Neural-network predictions for known or invented materials (not simulated directly).

Formula & Symmetry & Method & Interband ε2 (1 eV) \\
\hline
TeMg2 & I41/amd, tetragonal & ML-r2SCAN & 18.8 \\
MgAu2Zn8 & P3m1 & ML-r2SCAN & 53.4 \\
Hf2Ir3In2 & R-3m, rhombohedral & ML-r2SCAN & 18.7 \\
CaMg11 & I41/amd, tetragonal & ML-r2SCAN & 72 \\
SrFeIn6 & P4/mmm, tetragonal & ML-r2SCAN & 34.1 \\
Ca2AgS3Si4 & P-4m2 & ML-r2SCAN & 10.5 \\
Zr4NiMg & Cmmm, orthorhombic & ML-r2SCAN & 44.0 \\
HfCoAl5 & P4/mmm, tetragonal & ML-r2SCAN & 20.6 \\
Sc4MgNi & P4/mmm & ML-r2SCAN & 30.9 \\
Li2CoGa & F-43m & ML-r2SCAN & 38.8 \\
Hf3Ru2Zn & P4/mmm, tetragonal & ML-r2SCAN & 29.1 \\
Hf3Ta3Ga2Rh4W6 & Immm, orthorhombic & ML-r2SCAN & 36.1 \\
CaPdAuAl2 & P4/nmm, tetragonal & ML-r2SCAN & 41.4 \\
Co2Cu8PdPt6Au4 & R-3m & ML-r2SCAN & 42.4 \\
BaPd4GeAs2 & P4/mmm & ML-r2SCAN & 25.9 \\
Zr2CuSiP2Pd4 & P-6m2, hexagonal & ML-r2SCAN & 27.9 \\
SnScTe4 & C2/m & ML-r2SCAN+rVV10 & 15.8 \\
Y2Ag2Co3 & C2/m, monoclinic & ML-r2SCAN & 34.0 \\
Ta4Ti6Fe4Ge7 & P63/mmc, hexagonal & ML-r2SCAN & 36.8 \\
PdV2Se4S2 & C2/m, monoclinic & ML-r2SCAN+rVV10 & 10.8 \\
Sc6As2P3Se & C2/m, monoclinic & ML-r2SCAN & 3.01 \\
Fe2MgGeC & P4/mmm, tetragonal & ML-r2SCAN & 28.0 \\
Zr3Be7CoNi3Ag3Au3 & P-4m2, tetragonal & ML-r2SCAN & 36.7 \\
Sc2GeSi2 & P4/mbm & ML-r2SCAN & 41.5 \\
BaCuSe2 & P4/nmm, tetragonal & ML-r2SCAN+rVV10 & 2.69 \\
Cu5Ag7 & C2/m, monoclinic & ML-r2SCAN & 2.88 \\
PtRhGa2 & P4/mmm, tetragonal & ML-r2SCAN & 19.6 \\
SrMnPdGe2 & I-4m2 & ML-r2SCAN & 17.3 \\
PdAlGe & Amm2, orthorhombic & ML-r2SCAN & 24.2 \\
CuNi2Se2 & Ibam, orthorhombic & ML-r2SCAN & 32.1 \\
CsSn2OS2 & P4/mmm & ML-r2SCAN & 0.71 \\
Ir2ErSn & P63/mmc, hexagonal & ML-r2SCAN & 37.1 \\